# Approximate values from a learned model

Ca$_4$PdO$_6$ (R$\bar{3}$c); ML-r2SCAN meta-GGA (remark: without LO-TO splitting); highest optical phonon frequency at Γ: 592 cm⁻¹